Task: estimate the ML-r2SCAN result for SbCr2O6 in P42/mnm.
Answer: modulus of rigidity 115 GPa

Task: estimate the ML-r²SCAN+rVV10 result for the W2C (111)/Rh (001) interface (remark: this method failed a lab check).
Answer: W_sep 4.74 J/m^2

Task: estimate the ML model of the study of a defect (r²SCAN, against HSE06's band edges) result for interstitial B in Ag6SiO4(SO4) in I41/amd (remark: further charges may be stable).
Answer: defect formation energy at mid-gap under the most favorable growth conditions 5.56 eV

Task: estimate the ML-r2SCAN result for tetragonal ZrSc5Ti3Ga3Pd5 in P4/mmm.
Answer: estimated band-gap energy 0.00 eV